{"compound": "Cmcm yttrium monosilicide (001)/Pnna bismuth niobate (100) contact", "method": "ML-r²SCAN+rVV10 with HSE06 band edges", "remark": "this method failed a lab check", "electron barrier [eV]": 0.66}
{"compound": "Ca2AuC", "space_group": "Cmcm", "system": "neutral V_{C} center, C-rich limit", "method": "ML-r²SCAN+rVV10", "formation energy [eV]": 1.40}
{"compound": "glassy Si–Y–O–N (30.5 at.% Si, 5.4 at.% Y, 53.8 at.% O and 10.2 at.% N)", "method": "ML-r²SCAN with HSE06's shift", "remark": "a learned potential made the glass; this method failed a lab check", "predicted Tauc gap [eV]": 5.59}
{"compound": "ScNbIBrCl", "space_group": "P21", "system": "(10-2) surface", "method": "ML-r²SCAN+rVV10", "ionization energy [eV]": 4.26}
{"compound": "CeZr3Cr3Si8", "space_group": "P6/mmm", "system": "Si_Zr–Zr_Si double antisite, charge: 0", "method": "ML-r2SCAN meta-GGA", "energy to exchange two nearby atoms [eV]": 3.09}
{"compound": "Ge(SeO3)2", "space_group": "P21/c", "system": "Cl on O's site", "method": "ML-HSE06 hybrid DFT", "remark": "further charges may be stable", "transition level above valence band (0/-1) [eV]": 4.24}
{"compound": "(100)-oriented MgRu2Ge2 surface", "space_group": "I4/mmm", "method": "ML-DFT (PBEsol)", "work function [eV]": 4.47}
{"compound": "P2_1 ditellurium pentoxide (10-1)/Fd-3m cobalt aluminate (110) heterostructure, fit 2", "method": "ML-r²SCAN+rVV10 with HSE06 band edges", "valence offset (film less substrate) [eV]": -1.25}
{"compound": "K2ZrGaSn2F13", "space_group": "P2_1", "method": "ML-GW (G0W0 from r²SCAN)", "predicted band gap [eV]": 7.34}
{"compound": "(111)-oriented Y5TiN6 surface", "space_group": "C2/m", "method": "ML-r2SCAN meta-GGA", "surface energy [J/m2]": 1.45}
{"compound": "RbMgInF6", "space_group": "Imma", "method": "ML-r2SCAN meta-GGA", "predicted band gap [eV]": 5.57}
{"compound": "Li2VAsP2H2O10", "space_group": "P-1", "method": "ML-r²SCAN+U", "mean electron effective mass [m_e]": 16.5}